Learned estimates of DFT results for possibly hypothetical materials (not first-principles results).

Zn(0001)/1L Bi2Te3 contact by ML-r²SCAN+rVV10 with HSE06 band edges (remark: this method failed a lab check) => electron injection barrier -0.67 eV
monolayer SnO on Ti(0001) by ML-r²SCAN+rVV10 with HSE06 band edges (remark: this method failed a lab check) => electron injection barrier 1.63 eV